Estimates, from a fitted model

# ML-estimated C44 [GPa]; ML-estimated Young's modulus [GPa]; ML-estimated compression modulus [GPa]; ML-estimated Debye temperature [kelvin]; ML-estimated formation enthalpy [eV/atom]
NiSr | 15 41 35.3 202 -0.04
W2Yb2O7 (Fd-3m) | 80 210 195 400 -2.80
niobium diphosphide (NbP2) | 130 280 181 601 -0.77
fluorine (F) | 1.7 9 4.01 157 -0.22
Tl3MnF5 | 14 35 35.5 174 -2.14
WMn3Sr2C4F18 | 18 41 40.5 276 -2.58
Hg2KI5 | 5.0 15 11.9 90.9 -0.64
Al0.552Ga0.248Co6.32W0.88 | 150 250 211 443 -0.08
SrFeSiAs3O12 | 37 110 79 439 -2.02
Al0.8Co6.32W0.792Rh0.088 | 150 260 205 450 -0.10
Mg6Sc6Er | 43 70 49.9 342 -0.11
Fe0.73Rh1.27 | 140 250 206 404 -0.09
ZnNi4Pr | 57 140 129 337 -0.35
Zr2Sb | 37 110 104 237 -0.81
SrTi0.9Nb0.1O3 | 110 250 168 512 -3.44
WTaV | 75 210 243 308 -0.06